Machine-learning estimates, not calculations

With ML-r2SCAN meta-GGA, we obtain for Mo migration by the interstitial mechanism in ZrO2 (P42/nmc) (tetragonal, charge +3) a migration barrier of 2.41 eV.
With ML-HSE06 hybrid DFT, we obtain for In on Hf's site next to interstitial N in monoclinic HfO2 (P21/c) a complex binding energy for Fermi level at the host's own trapped hole's level (energy cost of separating the pair) of 0.65 eV.
With ML-HSE06 hybrid DFT, we obtain for the (Te_{O}–Oᵢ) defect complex in cubic Y₂O₃ a complex binding energy for (Te_{O}–Oᵢ)′′ from Te_{O}× + Oᵢ′′ (energy cost of separating the pair) of 0.59 eV.
With surrogate HSE06 hybrid DFT, we obtain for Si on Zn's site next to interstitial Li in wurtzite ZnO (P63mc) a complex binding energy for Fermi level in the middle of the gap (energy cost of separating the pair) of -1.03 eV.